Surrogate-model predictions

[ML-HSE06] bulk 2H-WSe2, Al on W's site next to Ge on W's site: binding energy with pair and constituents neutral = 0.2 eV
[surrogate HSE] monoclinic Ga₂O₃, tin substituting for gallium next to vanadium in an interstitial position: binding energy (positive if they attract) (Sn_Ga(+1) + vanadium_i(0) → Sn_Ga–vanadium_i(+1)) = 0.07 eV
[ML-estimated HSE06] monoclinic ZrO2, La on Zr's site next to Na on Zr's site: binding energy (positive if they attract) (Fermi level at the conduction band's bottom) = -0.33 eV
[surrogate HSE06] cubic Sc2O3 in Ia-3, Li on Sc's site next to interstitial Cr: neutral binding energy = 7.02 eV
[estimated HSE06] 4H-SiC, nearest-neighbour pair of Sr on the Si sublattice and the Co interstitial: complex binding energy, Sr_Si(0) + Co_i(+1) → Sr_Si–Co_i(+1) = 1.45 eV
[ML-HSE06] monoclinic HfO2 in P21/c, single Cu interstitial and Li at an interstitial site side by side: defect-pair binding energy for Cu_i(+2) + Li_i(+1) → Cu_i–Li_i(+3) = -0.28 eV
[estimated HSE06] silicon, Co at an interstitial site next to a single Bi atom replacing Si: E_B (neutral) = 0.24 eV
[ML-estimated HSE06] InGaZnO4 in P2/m, La on In's site next to interstitial H, an ordered alloy: binding energy (positive if they attract) (La_In(0) + H_i(+1) → La_In–H_i(+1)) = 0.2 eV
[ML-estimated HSE06] sapphire (Al2O3), single Mg atom replacing Al with a single Sn atom replacing Al as its nearest neighbour: Fermi-level-dependent binding energy at the valence band's top = -0.13 eV
[surrogate HSE06] 2H-MoS2, substitutional Cl on the S sublattice paired with Na on the Mo site: equilibrium binding energy at mid-gap = 1.85 eV
[ML-predicted HSE06] wurtzite GaN in P63mc, interstitial Co next to interstitial N: energy gain upon Co_i(+1) + N_i(+1) → Co_i–N_i(+2) = 0.46 eV
[surrogate HSE06] orthorhombic Si2N2O, O_Si substitutional defect and the Y-on-Si substitution side by side: binding energy when E_F lies at mid-gap = 1.4 eV
[surrogate HSE06] rock-salt MgO, complex of the Nb_Mg substitutional defect and an empty O lattice site at nearest-neighbour separation: defect-pair binding energy for Nb_Mg(0) + v_O(0) → Nb_Mg–v_O(0) = 0.81 eV
[ML-estimated HSE06] C in Fd-3m, B on C's site next to interstitial N: charge-conserving binding energy for B_C(-1) + N_i(+1) + h⁺ → B_C–N_i(+1) = 2.15 eV
[ML-HSE06] zinc-blende GaSb, interstitial Cl atom and a single Ag atom replacing Ga side by side: complex binding energy for total charge 0 = 0.54 eV
[estimated HSE06] wurtzite BeO, interstitial N beside a Mg atom occupying a Be site: complex binding energy for total charge 0 = 0.45 eV